Neither calculated nor measured, every value below is a machine-learned model's estimate of what the named method would find. Some random noise has been added.

In this work, the work of adhesion (energy per area to part the interface into relaxed surfaces, leaving the impurity where the energy is lower) for Ag(111) bonded to ZrO2-ended cubic perovskite-type BaZrO3(001) with S at a dose of 1.1e15 cm^-2 in between (remark: this method failed a lab check: a work of adhesion's change between two substrates) at the ML-predicted r2SCAN+rVV10 level is 0.8 J/m².
As for the Hf interstitial located at the Si(111)/K (bcc) boundary (remark: an idealized interface), the interface segregation energy (lowest-energy interface site minus semiconductor bulk site) with ML-predicted r2SCAN comes out at -1.83 eV.
This section concerns Rh(111) deposited over 11.5 atoms/nm² of Mg on LiF(110) (rock salt structure) (remark: this method failed a lab check: a work of adhesion's change between two substrates), whose relaxed separation work (lower of the values for leaving the impurity on the film or on the substrate) in ML-predicted r2SCAN+rVV10 is about 0.9 J/m².
The table lists the ML-predicted HSE06 stepwise interstitial binding energy for the complex formed when the Na_i defect joins the vacancy-dopant cluster MgV in silicon (remark: all defects neutral) as about 1.9 eV.
For the cluster binding energy (isolated neutral vacancy and dopants minus the neutral cluster) of a complex of one vacancy and one Sb and three Bi on adjoining lattice sites in silicon, ML-predicted HSE06 yields 6.8 eV.
The neutral-pair binding energy that ML-predicted HSE06 assigns to F on the Se sublattice next to a vacant Se site in ZnSe (F-43m) is 1.0 eV.
This section concerns one Au atom in an interstitial position captured by a vacancy on the As sublattice in GaAs, whose neutral binding energy (referenced to the two isolated neutral defects, positive if pairing is favoured) in ML-predicted HSE06 is about 3.8 eV.
What does ML-predicted r2SCAN+rVV10 give for the work of separation (relaxed, with the impurity staying on whichever surface gives the lower energy) of the interface between Tl(0001) and TiC(001) (rock salt structure) containing H at a coverage of 0.64 ML (remark: this method has passed no lab check, and failed one on pairs that react)? 0.49 J/m2.
System: a complex of one vacancy and three Be on adjoining lattice sites in silicon with an extra W atom between lattice sites attached; functional: ML-predicted HSE06; attachment energy (one extra neutral interstitial joining a neutral cluster, positive if bound): 2.17 eV.
The ML-predicted HSE06 data give the neutral binding energy (referenced to the two isolated neutral defects, positive if pairing is favoured) for a defect pair in fluorite CeO2 with a single Pt atom replacing Ce next to one Cl atom in place of a host O atom as 2.1 eV.
If ML-predicted HSE06 is used for an interstitial Li atom attached to a vacancy whose nearest neighbours include four Se in germanium (remark: all defects neutral), the resulting stepwise interstitial binding energy is 1.7 eV.
ML-predicted r2SCAN puts the separation energy per unit area (after relaxation, impurity kept on the side that minimizes the energy) for Sn(100) on lithium niobate-type LiNbO3(11-20) with 7.3 B atoms per square nanometre where the two meet (remark: not checked against measurements) at 0.3 J/m2.
The ML-predicted r2SCAN+rVV10 value of the relaxed work of adhesion for the RuAl(110)/spinel-type MgAl2O4(001) boundary decorated with an amount of Cl equivalent to 0.55 ML (remark: this method failed a lab check: a work of adhesion's change between two substrates) is 0.3 J/m².
System: a monovacancy with two Mg and one As substituted in its first shell in Si; functional: ML-predicted HSE06; overall cluster binding energy (all species neutral, positive when more stable than the fully separated parts): about 5.44 eV.
